# Predictions of a model fitted to DFT

ML-r²SCAN gives Sc4Pd2ZnIn in R-3m a ħω_p of 4.29 eV.
ML-r²SCAN gives TiGa2Sn2 in P4/nmm a ħω_p of 3.99 eV.
ML-r²SCAN gives La3Sb2 in P4/mbm a ħω_p of 2.01 eV.
ML-r²SCAN predicts that FeCo4Ni3 in P-6m2 has a ħω_p of 6.31 eV.
ML-r²SCAN predicts that HfPd2Pt in P4/mmm has a ħω_p of 2.53 eV.
ML-r²SCAN gives Sr7Ca9Ga3Rh25 in R3m a ħω_p of 2.56 eV.
ML-r²SCAN predicts that ZrAgZn2 in P-42m has a ħω_p of 4.61 eV.
ML-r2SCAN, from the Fermi surface gives Ta3VAs6P2 in P-6m2 an average unscreened plasma frequency of 1.79 eV.
ML-r²SCAN predicts that Sc3Ru3Ga2C in P-62m has a ħω_p of 3.27 eV.
ML-r²SCAN gives Zr6RhZn in R-3 a ħω_p of 3.07 eV.
ML-r²SCAN predicts that HfSc2V5InGa in P4/mmm has a ħω_p of 1.93 eV.
ML-r²SCAN predicts that Hf5MoC6 in C2/m has a ħω_p of 3.46 eV.
ML-r²SCAN gives Y3CuSn3BiRh5 in P21/m a ħω_p of 3.24 eV.
ML-r²SCAN predicts that Ti6Ga2N in I4/mmm has a ħω_p of 2.01 eV.
ML-r2SCAN+rVV10 gives Y6Ga3BiTe3S3 in P1 a ħω_p of 1.79 eV.
ML-r²SCAN gives MgZrCu6NiPt27 in P1 a ħω_p of 3.26 eV.